Surrogate-model predictions for materials that may not exist.

Within ML-r2SCAN+rVV10, non-crystalline Nb0.72Te0.28Ox (remark: a learned potential made the glass) is found to have a density of 4.61 g/cm³.
non-crystalline As0.48Se0.23Te0.15S0.14 was studied in ML-r2SCAN+rVV10 (remark: a learned potential made the glass), where its density equals 4.45 g/cm³.
Within ML-r2SCAN+rVV10, non-crystalline Ge0.63Te0.23Sb0.14 (remark: a learned potential made the glass) is found to have a density of 5.51 g/cm³.
amorphous Zr51Ba34Cd12Ti3 oxide was studied in ML-r2SCAN+rVV10 (remark: a learned potential made the glass), where its density equals 5.38 g/cm³.
Within ML-r2SCAN+rVV10, non-crystalline Al0.73P0.14Si0.13Ox (remark: a learned potential made the glass) is found to have a density of 2.88 g/cm³.
Within ML-r2SCAN+rVV10, amorphous Si49Ca39P12 oxide (remark: a learned potential made the glass) is found to have a density of 2.72 g/cm³.
Within ML-r2SCAN+rVV10, non-crystalline Si0.5Ti0.29Zn0.18Ta0.03Ox (remark: a learned potential made the glass) is found to have a density of 3.26 g/cm³.
non-crystalline Ti0.71Al0.21Zn0.08Ox was studied in ML-r2SCAN+rVV10 (remark: a learned potential made the glass), where its density equals 3.89 g/cm³.
amorphous Al10Ge10Sn31Te49 was studied in ML-r2SCAN+rVV10 (remark: a learned potential made the glass), where its density equals 5.54 g/cm³.
Within ML-DFT-r2SCAN, a-Fe0.71W0.29 (remark: a learned potential made the glass) is found to have a density of 11.88 g/cm³.
non-crystalline Si0.37Nb0.33Ti0.3Ox was studied in ML-r2SCAN+rVV10 (remark: a learned potential made the glass), where its density equals 3.36 g/cm³.
Within ML-r2SCAN+rVV10, non-crystalline Se0.44As0.29Ag0.27 (remark: a learned potential made the glass) is found to have a density of 5.93 g/cm³.
a-Co0.68B0.21Nb0.06Al0.05 was studied in ML-DFT-r2SCAN (remark: a learned potential made the glass), where its density equals 8.03 g/cm³.
non-crystalline Se0.92P0.08 was studied in ML-r2SCAN+rVV10 (remark: a learned potential made the glass), where its density equals 4.06 g/cm³.
Within ML-r2SCAN+rVV10, non-crystalline Si0.34In0.27Zn0.27Ti0.12Ox (remark: a learned potential made the glass) is found to have a density of 4.56 g/cm³.
Within ML-r2SCAN+rVV10, non-crystalline aluminum hafnium oxynitride (Al0.76Hf0.24O0.711N0.606) (remark: a learned potential made the glass) is found to have a density of 5.18 g/cm³.
non-crystalline S0.77In0.09Sb0.08B0.06 was studied in ML-r2SCAN+rVV10 (remark: a learned potential made the glass), where its density equals 2.92 g/cm³.
a-Fe0.88B0.06Co0.06 was studied in ML-DFT-r2SCAN (remark: a learned potential made the glass), where its density equals 7.61 g/cm³.
Within ML-r2SCAN+rVV10, non-crystalline Zr0.48Sr0.36W0.16Ox (remark: a learned potential made the glass) is found to have a density of 5.31 g/cm³.
non-crystalline Y0.43Sr0.33Hf0.18Ti0.06Ox was studied in ML-r2SCAN+rVV10 (remark: a learned potential made the glass), where its density equals 5.55 g/cm³.
Within ML-r2SCAN+rVV10, non-crystalline In0.57Zn0.23Si0.2Ox (remark: a learned potential made the glass) is found to have a density of 5.73 g/cm³.
Within ML-r2SCAN+rVV10, amorphous As40In26Al23Zn11 oxide (remark: a learned potential made the glass) is found to have a density of 4.92 g/cm³.
non-crystalline S0.57Te0.38Ge0.05 was studied in ML-r2SCAN+rVV10 (remark: a learned potential made the glass), where its density equals 3.88 g/cm³.
non-crystalline silicon phosphorus oxynitride (Si0.59P0.41O1.126N0.72) was studied in ML-r2SCAN+rVV10 (remark: a learned potential made the glass), where its density equals 2.69 g/cm³.
Within ML-r2SCAN+rVV10, non-crystalline Zn0.37Si0.33Ga0.18Y0.12Ox (remark: a learned potential made the glass) is found to have a density of 4.23 g/cm³.
non-crystalline Ge0.28Sn0.27Si0.24In0.21Ox was studied in ML-r2SCAN+rVV10 (remark: a learned potential made the glass), where its density equals 4.90 g/cm³.
Within ML-r2SCAN+rVV10, amorphous Ti28Ge19Se23Ta30 (remark: a learned potential made the glass) is found to have a density of 8.89 g/cm³.
amorphous Fe66Ta19C13B2 was studied in ML-DFT-r2SCAN (remark: a learned potential made the glass), where its density equals 10.05 g/cm³.
non-crystalline S0.37Ge0.3Sb0.26Si0.07 was studied in ML-r2SCAN+rVV10 (remark: a learned potential made the glass), where its density equals 4.19 g/cm³.
non-crystalline Se0.35La0.34S0.31 was studied in ML-r2SCAN+rVV10 (remark: a learned potential made the glass), where its density equals 5.39 g/cm³.
non-crystalline Ta0.53Si0.26Ge0.21Ox was studied in ML-r2SCAN+rVV10 (remark: a learned potential made the glass), where its density equals 5.42 g/cm³.
Within ML-r2SCAN+rVV10, a-Sc0.65As0.18Sn0.17 (remark: a learned potential made the glass) is found to have a density of 4.22 g/cm³.